Surrogate-model predictions

monoclinic ZrO2 (P21/c), interstitial K as a nearest neighbour of Sr on the Zr sublattice | surrogate HSE06 | binding energy of the complex formed via Sr_Zr(0) + K_i(+1) → Sr_Zr–K_i(+1): 0.42 eV
hexagonal BN, nearest-neighbor pair of an extra, interstitial Cr atom and Hf substituting for B | ML-estimated HSE06 | energy lowering upon pairing, Hf_B(+1) + Cr_i(+1) → Hf_B–Cr_i(+2): -0.26 eV
wurtzite GaN (P63mc), nearest-neighbor pair of interstitial sodium and a gallium atom at an interstitial site | ML-predicted HSE06 | stabilization energy of the pair in Ga_i(+3) + Na_i(+1) → Ga_i–Na_i(+4): -1.04 eV
θ-Al2O3, Ca on Al's site next to Zn on Al's site | ML-predicted HSE06 | binding energy (positive if they attract) (between neutral defects): 0.48 eV
quartz-type GeO2, P_Ge-Zn_Ge complex | ML-HSE06 | binding energy (positive if they attract) (between neutral defects): 4.79 eV
tetragonal SrTiO3, substitutional Mn on the Sr sublattice paired with a Si_Ti substitution | surrogate HSE06 | binding energy (positive if they attract) (Fermi level at the conduction band's bottom): -0.08 eV
zinc-blende InP (F-43m), Ga on In's site next to In on P's site | ML-HSE06 | reaction energy gain for Ga_In(0) + In_P(+2) → Ga_In–In_P(+2): 0.59 eV
β-Si3N4, Nb-on-Si substitution with the Zn_Si substitutional defect as its nearest neighbour | ML-predicted HSE06 | binding energy of the complex formed via Nb_Si(+1) + Zn_Si(-1) → Nb_Si–Zn_Si(0): 0.93 eV
α-quartz SiO2, extra K atom between lattice sites next to the O monovacancy | ML-estimated HSE06 | binding energy evaluated at mid-gap: 0.15 eV
hexagonal La2O3, Ca on La's site next to Ti on La's site | ML-estimated HSE06 | binding energy evaluated at mid-gap: 0.3 eV
4H-SiC (P63mc), substitutional S on the Si site as a nearest neighbour of Sn on the Si sublattice | ML-estimated HSE06 | charge-neutral pair binding energy: 0.16 eV
crystalline InGaZnO4, with Ga and Zn ordered in rows, Ba on Ga's site next to Zn on Ga's site | surrogate HSE06 | neutral-state association energy: 0.8 eV
monoclinic HfO2, extra, interstitial copper atom beside a nickel atom occupying a hafnium site | estimated HSE06 | pair binding energy (Ni_Hf(-3) + Cu_i(-1) → Ni_Hf–Cu_i(-4)): 0.57 eV
hafnon, HfSiO4, substitutional Y on the Hf site next to one Re atom in place of a host Si atom | surrogate HSE06 | charge-conserving binding energy for Re_Si(-2) + Y_Hf(-1) → Re_Si–Y_Hf(-3): -0.44 eV
α-CaF2, N_F-V_Ca complex | estimated HSE06 | reaction energy gain for N_F(+1) + v_Ca(-2) → N_F–v_Ca(-1): 1.98 eV
2H-WSe2 (P63/mmc), first-neighbour pair formed by substitutional Mo on the W site and substitutional Ta on the W site | estimated HSE06 | binding energy for all-neutral constituents: -0.16 eV
bixbyite In2O3 (Ia-3), Cr_i defect paired with the Zr_In substitutional defect at nearest-neighbour distance | ML-predicted HSE06 | binding energy when E_F lies at the host's own trapped hole's level: -1.11 eV
C-type Y2O3, 1NN complex of Ta at a site normally held by Y with substitutional W on the Y site | ML-predicted HSE06 | binding energy of the complex formed via Ta_Y(0) + W_Y(-2) → Ta_Y–W_Y(-2): 1.06 eV
rock-salt MgO, Na_Mg-C_i complex | ML-predicted HSE06 | fixed-charge binding energy (q = +1): 1.27 eV
diamond cubic Si, interstitial Co next to interstitial Ni | estimated HSE06 | equilibrium binding energy at the valence band's top: 0.11 eV
zinc-blende GaSb (F-43m), complex of barium replacing a gallium atom and interstitial oxygen | estimated HSE06 | binding energy (Fermi level at the conduction band's bottom): 0.26 eV
cubic diamond (C), Ag substituting for C adjacent to substitutional Cl on the C site | estimated HSE06 | binding energy associated with Ag_C(-2) + Cl_C(0) → Ag_C–Cl_C(-2): 5.73 eV
wurtzite AlN, Re on Al's site next to interstitial Mn | ML-estimated HSE06 | Fermi-level-dependent binding energy at the conduction band's bottom: 1.42 eV
zinc-blende GaAs (F-43m), complex of Si on the As site and a N_i interstitial | estimated HSE06 | association energy for Si_As(-1) + N_i(0) → Si_As–N_i(-1): 0.4 eV
β-Ga2O3 (C2/m), Li_i-O_i pair | surrogate HSE06 | binding energy (positive if they attract) (Li_i(+1) + O_i(+1) → Li_i–O_i(+2)): -0.18 eV
sinoite (Si2N2O), Te_N-V_Si complex | surrogate HSE06 | binding energy (positive if they attract) (Te_N(+1) + v_Si(-3) → Te_N–v_Si(-2)): 5.12 eV
zinc-blende ZnS (F-43m), P_Zn substitutional defect next to O occupying one S site | ML-predicted HSE06 | defect-pair binding energy for O_S(0) + P_Zn(+1) → O_S–P_Zn(+1): 0.56 eV
Hf0.5Zr0.5O2 in hafnia's polar orthorhombic form, with Hf and Zr in alternate (001) planes, Mg_Zr-Ta_Zr complex | surrogate HSE06 | fixed-charge binding energy (q = +1): 0.26 eV
diamond-cubic Ge, In on Ge's site next to Ru on Ge's site | estimated HSE06 | E_B (neutral): 1.19 eV
zincite (ZnO), Na substituting for Zn next to the F_i defect | ML-estimated HSE06 | binding energy when E_F lies at the conduction band's bottom: 0.05 eV
bulk 2H-WS2, Nb_W-Ta_W pair | estimated HSE06 | binding energy of the -2 complex: -0.67 eV